{"compound": "monoclinic ZrO2 (110) with a NbGa3 (001) overlayer, lattice match 2", "method": "ML-r2SCAN+rVV10 with HSE06 band edges", "remark": "this method failed a lab check", "n-type Schottky barrier [eV]": 1.46}